Estimated by a model fitted to DFT

c-BN, nearest-neighbour configuration of one Mn atom in an interstitial position and In occupying one B site / ML-predicted HSE06 / reaction energy gain for In_B(0) + Mn_i(+1) → In_B–Mn_i(+1): 0.36 eV
bixbyite In2O3, diffusing N interstitials, q = -1 / ML-predicted HSE06 / migration barrier: 1.88 eV